Machine-learning estimates, not calculations

{"formula": "α-Al2O3", "sg": "R-3c", "case": "nearest-neighbour pair of the Ta-on-Al substitution and the In-on-Al substitution", "xc": "estimated HSE06", "remark": "shallow levels aren't counted", "-1/-2 transition level relative to the CBM (downward) [eV]": 0.79}
{"formula": "hexagonal La2O3", "case": "Fe_La-Li_La pair", "xc": "ML-estimated HSE06", "remark": "shallow levels aren't counted", "transition level above valence band (+1/0) [eV]": 0.97}
{"formula": "wurtzite ZnO", "sg": "P63mc", "case": "complex of an As_O substitution and In in place of one Zn atom", "xc": "ML-HSE06", "neutral binding energy [eV]": 1.74}
{"formula": "wurtzite GaN", "case": "complex of F substituting for N and La on the Ga site", "xc": "estimated HSE06", "remark": "shallow levels aren't counted", "transition level above valence band (+2/0) [eV]": 2.5}
{"formula": "crystalline InGaZnO4, with Ga and Zn ordered in rows", "case": "Sr on Ga's site next to Y on Ga's site", "xc": "ML-estimated HSE06", "remark": "shallow levels aren't counted", "ε(+1/0) above the valence band maximum [eV]": 0.48}
{"formula": "anatase TiO2", "sg": "I41/amd", "case": "Mg on Ti's site next to interstitial vanadium (V, which isn't a vacancy)", "xc": "surrogate hybrid DFT (HSE06)", "binding energy (positive if they attract) (Mg_Ti(-2) + vanadium_i(+1) → Mg_Ti–vanadium_i(-1)) [eV]": 0.49}
{"formula": "InGaAs2", "case": "interstitial Cr in the +2 charge state, ordered zinc-blende", "xc": "ML-estimated r2SCAN", "activation energy for migration [eV]": 0.6}
{"formula": "HfO2", "sg": "Pca21", "case": "vacant Hf site paired with Y substituting for Hf at nearest-neighbour distance", "xc": "estimated HSE06", "remark": "shallow levels aren't counted", "-3/-5 level below the conduction band minimum [eV]": 3.9}